Within ML-r2SCAN+U and HSE06, ZrCuCl6 in R-3m is found to have an integrated IR intensity (strongest peak) of 868 km/mol.

Within ML-r²SCAN, CaAlSi5O2N7 in P1 is found to have an integrated IR intensity (strongest peak) of 2196 km/mol.

Rb2SiSb2 in P-31m was studied in ML-r2SCAN+rVV10 and r2SCAN, where its integrated IR intensity (strongest peak) equals 386 km/mol.

Within ML-r²SCAN, SrMgP2O7 in P21/c is found to have an integrated IR intensity (strongest peak) of 906 km/mol.

Within ML-r2SCAN+rVV10 and r2SCAN, C2H6AlCl3Se in Pbcm is found to have an integrated IR intensity (strongest peak) of 240 km/mol.

Ag2MgSnS4 in I-4 was studied in ML-r2SCAN and HSE06, where its integrated IR intensity (strongest peak) equals 658 km/mol.

Ag2PtSnS4 in Pmn21 was studied in ML-r2SCAN and PBEsol+U, where its integrated IR intensity (strongest peak) equals 300 km/mol.

Within ML-r²SCAN, Li2MgGe in P-43m is found to have an integrated IR intensity (strongest peak) of 1310 km/mol.

Within ML-r²SCAN, RbKLiAlF6 in R-3m is found to have an integrated IR intensity (strongest peak) of 721 km/mol.

Within ML-r²SCAN, RbScF4 in P4/mbm is found to have an integrated IR intensity (strongest peak) of 773 km/mol.

K2Sn2S3 in C2/c was studied in ML-r2SCAN+rVV10 and r2SCAN, where its integrated IR intensity (strongest peak) equals 566 km/mol.

Within ML-r2SCAN+rVV10 and r2SCAN, MgCd4O5 in I-4 is found to have an integrated IR intensity (strongest peak) of 1775 km/mol.

Te3SO8 in P-1 was studied in ML-r2SCAN+rVV10 and r2SCAN, where its integrated IR intensity (strongest peak) equals 1753 km/mol.

Within ML-r2SCAN and HSE06, SrAuF4 in I-43m is found to have an integrated IR intensity (strongest peak) of 503 km/mol.

CoGa2Te4 in Cm was studied in ML-r2SCAN+U and HSE06, where its integrated IR intensity (strongest peak) equals 218 km/mol.

K2VF5·H2O in C2/c was studied in ML-r2SCAN+U and HSE06, where its integrated IR intensity (strongest peak) equals 1627 km/mol.

Cd3TeS2 in Fdd2 was studied in ML-r2SCAN+rVV10 and r2SCAN, where its integrated IR intensity (strongest peak) equals 338 km/mol.

Within ML-r2SCAN+U and HSE06, Be3Mg4Si3O12Se in P-43n is found to have an integrated IR intensity (strongest peak) of 6221 km/mol.

Within ML-r²SCAN, LaAlCoO4 in Pnma is found to have an integrated IR intensity (strongest peak) of 795 km/mol.

Within ML-r2SCAN+U and HSE06, Fe3NbO8 in C2/m is found to have an integrated IR intensity (strongest peak) of 3879 km/mol.

AgScSeS in I212121 was studied in ML-r²SCAN, where its integrated IR intensity (strongest peak) equals 509 km/mol.

Mo2ZrWO8 in Cmmm was studied in ML-r2SCAN+U and HSE06, where its integrated IR intensity (strongest peak) equals 4289 km/mol.

Within ML-r2SCAN and HSE06, FePt(CN)6 in Fm-3m is found to have an integrated IR intensity (strongest peak) of 1595 km/mol.

PrInO3 in Pnma was studied in ML-r²SCAN, where its integrated IR intensity (strongest peak) equals 643 km/mol.

Within ML-r²SCAN, ScSeF in P4/nmm is found to have an integrated IR intensity (strongest peak) of 950 km/mol.

Within ML-r²SCAN, LaSiBO5 in P3121 is found to have an integrated IR intensity (strongest peak) of 1369 km/mol.

Within ML-r2SCAN+rVV10 and r2SCAN, RaSr4Se5 in C2/m is found to have an integrated IR intensity (strongest peak) of 474 km/mol.

Within ML-r2SCAN+rVV10 and r2SCAN, FrNbBi2O5F2 in P21/c is found to have an integrated IR intensity (strongest peak) of 2623 km/mol.

LiScAs2O7 in P21 was studied in ML-r²SCAN, where its integrated IR intensity (strongest peak) equals 1018 km/mol.

Within ML-r2SCAN+rVV10 and r2SCAN, Ge8Te7S in R3m is found to have an integrated IR intensity (strongest peak) of 6858 km/mol.

Within ML-r²SCAN, Pt2SiS3 in Cmc21 is found to have an integrated IR intensity (strongest peak) of 447 km/mol.

KBa3Sn5SbO16 in P21/m was studied in ML-r2SCAN+U+rVV10 and HSE06, where its integrated IR intensity (strongest peak) equals 2098 km/mol.